Machine-learning estimates for materials that may not exist.

ML-r²SCAN+rVV10 run on V2GaC(0001) (P6_3/mmc)/Cs2S3(010) (Cmc2_1) stack (remark: this method failed a lab check) finished: ideal work of separation = 2.33 J m⁻²
ML-r2SCAN run on BaThSi2 (Amm2) finished: G = 35.3 GPa
ML-r2SCAN run on BaPbGeO4 (P2_12_12_1) (remark: without LO-TO splitting) finished: highest Γ-point phonon frequency = 778 1/cm
ML-r²SCAN+rVV10 with HSE06 band edges run on interface between W(110) and ZrSiO4(101) finished: Schottky barrier height for electrons = 2.25 eV
an ML model of a dielectric-dependent hybrid + SOC run on SrSiO3/YSc0.5In0.5O3 on BaTiO3(001) (remark: this method failed a lab check) finished: valence band lineup (SrSiO3 measured from YSc0.5In0.5O3) = 0.13 eV
ML-r2SCAN run on amorphous SiO2/HfO2 gate stack with 75% Eu–25% Sr oxide dipole layer (remark: a learned potential made the glass; this method failed a lab check; the HfO2 is largely crystalline) finished: Vth shift = -0.622 V
ML-r²SCAN+rVV10 run on a-Ta–S (60 at.% Ta and 40 at.% S) (remark: a learned potential made the glass) finished: Young's modulus = 132 GPa
ML-r2SCAN run on a-Si0.73Sr0.27O1.73 (remark: a learned potential made the glass) finished: zero-frequency dielectric constant = 6.61
ML-HSE06 run on SrSnN2 (P4/nmm) finished: electronic contribution to the dielectric constant = 5.89
ML-r²SCAN+rVV10 run on interface between Au(001) and YPO4(100) (remark: this method failed a lab check) finished: ideal work of separation = 0.65 J m⁻²
ML-r2SCAN run on ErNi2Ru (Pnma), pair of Ni_Ru and Ru_Ni antisite defects, charge: 0 finished: swap energy ΔE_swap for two nearby atoms = 0.04 eV
ML-r2SCAN run on GeCuScTe2S (Cmcm) finished: B0 = 54 GPa
ML-r²SCAN with hybrid band edges run on a-Sc0.6B0.4O1.5 deposited on SiGe (remark: a learned potential made the glass; this method failed a lab check) finished: conduction band lineup (Sc0.6B0.4O1.5 measured from SiGe) = 2.50 eV
ML-r²SCAN+rVV10 with HSE06 band edges run on CaZn2As2(10-11) (P-3m1)/AlPO4(0001) (P3_121) heterojunction finished: valence band lineup (CaZn2As2 measured from AlPO4) = 4.61 eV
ML-r2SCAN run on a-ZrO2 covered by crystalline Ti3Ta, with 4.5 interfacial O atoms per nm² (remark: a learned potential made the glass) finished: unrelaxed work of separation = 4.24 J m⁻²
ML-PBEsol run on NbMo2SiN (P4/nmm) finished: E_f = -0.65 eV/atom
ML-HSE06 run on K6MgS4 (P6_3mc) finished: estimated Eg = 3.28 eV
ML-HSE06 run on NaNS2O4F2 (P2_1/c) finished: electronic contribution to the dielectric constant = 2.07
ML-r²SCAN+rVV10 run on amorphous Nb47Hf32La21 oxide (remark: a learned potential made the glass) finished: Young's modulus = 93 GPa
ML-r²SCAN+rVV10 with HSE06 band edges run on interface between Rh(001) and Sr-terminated SrSnO3(010) finished: Schottky barrier height for electrons = 0.63 eV
ML-PBEsol run on ScIr (Pm-3m), (110) surface finished: vacuum work function = 4.24 eV
ML-r2SCAN run on a-SiO2 covered by Mo3Mg (remark: a learned potential made the glass; this method failed a lab check) finished: effective work function (EWF) = 3.47 eV
ML-HSE06 run on PrSbO4 (P2_1/c) finished: electronic contribution to the dielectric constant = 3.81
ML-r²SCAN+rVV10 run on amorphous aluminum silicon hafnium oxynitride (Si/(Al+Si+Hf) = 0.31, Hf/(Al+Si+Hf) = 0.15, N/(N+O) = 0.46) (remark: a learned potential made the glass) finished: energy of formation ΔEf = -2.28 eV/atom